Rough figures, taken from calculations and perturbed at random

{"formula": "theta-Al2O3", "sg": "C2/m", "case": "missing Al atom paired with a missing O atom", "xc": "approximate HSE06", "thermodynamic -1/-2 level above the valence band [eV]": 4.89}
{"formula": "monoclinic HfO2", "sg": "P21/c", "case": "one Si atom in place of a host Hf atom immediately neighbouring Nb on the Hf sublattice", "xc": "approximate HSE06", "binding energy of the neutral pair [eV]": -0.2}